Machine-learning estimates (not simulated directly)

With ML-r2SCAN+rVV10 with HSE06 band edges, we obtain for a germanium-for-arsenic substitution (GeAs) in Sr$_3$Si$_2$As$_4$ [#15] (remark: further charges may be stable) a (0/−) defect level above the top of the valence band of 0.8 eV. Calculations on Tl$_2$HCl$_3$ [#2] with ML-r2SCAN+rVV10 yield a formation energy per atom of -1.0 eV atom⁻¹. Calculations on Zr$_2$Ti$_3$Ni$_6$Ge$_5$Rh$_4$ [#111] with ML-r2SCAN yield a formation energy per atom of -0.7 eV atom⁻¹. With ML-r2SCAN, we obtain for a (100)-oriented AlCuLi$_2$ surface [#63] an electron work function of 3.0 eV. Calculations on the GaAs$_{1-x}$P$_x$ (x = 0.4375)/AlAs$_{1-x}$P$_x$ (x = 0.125) interface on a (110) GaAs substrate with ML-HSE06+SOC (remark: this method failed a lab check) yield a valence band discontinuity ΔE$_v$ (positive if higher in GaAs$_{0.5625}$P$_{0.4375}$) of 0.5 eV. With ML-r2SCAN with HSE06 band edges, we obtain for a manganese-for-zinc substitution (MnZn) in ZnBa$_2$O$_3$ [#15] (growth conditions giving the lowest defect formation energy) (remark: further charges may be stable) a formation energy for E$_F$ in the middle of the band gap of -0.1 eV. With ML-HSE06, we obtain for a fluorine-for-oxygen substitution (FO) in zirconium oxide [#14] (remark: further charges may be stable) a (+/0) defect level above the top of the valence band of 5.0 eV. With ML-r2SCAN, we obtain for AlCaGe [#187] (remark: without LO-TO splitting) a highest phonon wavenumber at q = 0 (without LO–TO splitting) of 378 cm⁻¹. Calculations on La2Rh3PdSi4 [P-4m2] with ML-r2SCAN yield a formation energy per atom of -1.0 eV atom⁻¹. Calculations on ScFe2AlP [I4mm] with ML-r2SCAN yield a plasma energy ħω_p of 3.6 eV. Calculations on Fe2Ni25Sn6Ru3 [P63/mmc] with ML-r2SCAN yield a compression modulus of 195 GPa. With ML-r2SCAN+rVV10 with HSE06 band edges, we obtain for corundum-type Cr$_2$O$_3$(0001) with a cubic ScSe(100) overlayer (remark: this method failed a lab check) an electron Schottky barrier of 1.3 eV.